Ba2SrCaF8 (P4/mmm); ML-r2SCAN+U; electron DOS mass m_de 0.57 m₀
Tl2ZnSnS4 (I-42m); ML-r2SCAN+rVV10; electron DOS mass m_de 0.49 m₀
Mn7TeO8 (C2/m); ML-r2SCAN+U; electron DOS mass m_de 0.67 m₀
NaAgIrF6 (C2); ML-r2SCAN meta-GGA; electron DOS mass m_de 12.9 m₀
K3P7 (P41); ML-r2SCAN+rVV10; electron DOS mass m_de 2.9 m₀
Cs2SeF6 (P63mc); ML-r2SCAN meta-GGA; electron DOS mass m_de 5.0 m₀
Rb2La2ThS6 (C2/m); ML-r2SCAN+rVV10; electron DOS mass m_de 1.92 m₀
PaBiS4 (C2/m); ML-r2SCAN+rVV10; electron DOS mass m_de 5.8 m₀
Ca2(CN2)Br2 (C2/m); ML-r2SCAN meta-GGA; electron DOS mass m_de 0.76 m₀
Ca11GaSb9 (Iba2); ML-r2SCAN+rVV10; electron DOS mass m_de 4.4 m₀
CdSb4O7 (P-3m1); ML-r2SCAN+rVV10; electron DOS mass m_de 2.15 m₀
SrPbMo2O8 (I-4m2); ML-r2SCAN meta-GGA; electron DOS mass m_de 2.55 m₀
tricesium hexafluoroaluminate (Fm-3m); ML-r2SCAN+rVV10; electron DOS mass m_de 0.48 m₀
B7H14Cl2N6OS2 (P-1); ML-r2SCAN+rVV10; electron DOS mass m_de 5.2 m₀
C26H24CoN10O4S4 (P-1); ML-r2SCAN+rVV10; electron DOS mass m_de 8.1 m₀
Rb3Bi2YO6 (C2/m); ML-r2SCAN meta-GGA; electron DOS mass m_de 0.97 m₀
RbLi2HoBr6 (R-3); ML-r2SCAN+U; electron DOS mass m_de 5.9 m₀
La3ScO7 (C2221); ML-r2SCAN+U; electron DOS mass m_de 4.5 m₀
Mg3VIn4Fe3MoF24 (P-1); ML-r2SCAN+U; electron DOS mass m_de 10.1 m₀
MoCu2Mn2O8 (Imm2); ML-r2SCAN+U; electron DOS mass m_de 3.0 m₀
C9H9N3O6TlS2V (P-1); ML-r2SCAN+rVV10; electron DOS mass m_de 8.9 m₀
K3Ba12Sb11As2S3O8 (I4/mcm); ML-r2SCAN+rVV10; electron DOS mass m_de 1.18 m₀
MnHfF6 (C2/m); ML-r2SCAN+U+rVV10; electron DOS mass m_de 0.64 m₀
Rb2Na6LiV3Se12 (P-1); ML-r2SCAN meta-GGA; electron DOS mass m_de 5.7 m₀